## orthorhombic SnSe (space group #62), H interstitial defect (H$_{\mathrm{i}}$), in the growth environment that most promotes this defect
ML-r²SCAN+rVV10 with HSE06 band edges results
remark: further charges may be stable
formation energy with Fermi level in mid gap: 1.5 eV

## K3Al2P3 (space group P21/m), interstitial Al, in the growth that favours it most
ML-r²SCAN+rVV10 with HSE06 band edges results
remark: further charges may be stable
formation energy with Fermi level in mid gap: 2.7 eV

## BaTe2O6 (space group Cmcm), As on Te's site
an ML model of the study of a defect (r²SCAN, against HSE06's band edges, with one trapped carrier's self-interaction removed) results
remark: further charges may be stable
defect's formation energy in mid-gap, under the growth that favours it: 1.5 eV

## Ba3Ca5ZrPbO18 (space group P-1), N on O's site, in the growth that favours it most
ML-r²SCAN with HSE06 band edges results
remark: further charges may be stable
formation energy with Fermi level in mid gap: 4.3 eV

## Lu$_3$Ga$_5$O$_{12}$ garnet, Zr-on-Lu substitution (Zr$_{\mathrm{Lu}}$), in the growth environment that most promotes this defect
ML-r²SCAN with HSE06 band edges results
remark: further charges may be stable
formation energy with Fermi level in mid gap: -0.6 eV

## rhombohedral Be$_4$GaSnTe$_8$Au$_2$ (space group #146), Ag interstitial defect (Ag$_{\mathrm{i}}$)
an ML model of the study of a defect (r²SCAN, against HSE06's band edges) results
remark: further charges may be stable
defect's formation energy in mid-gap, under the growth that favours it: 1.1 eV

## BiAsO4 (space group P21/c), Mn on Bi's site, in the growth that favours it most
ML-r²SCAN with HSE06 band edges results
remark: further charges may be stable
formation energy with Fermi level in mid gap: 1.2 eV

## cubic K$_2$O (space group #225), N-on-O substitution (N$_{\mathrm{O}}$)
an ML model of the study of a defect (r²SCAN, against HSE06's band edges) results
remark: further charges may be stable
defect's formation energy in mid-gap, under the growth that favours it: 2.5 eV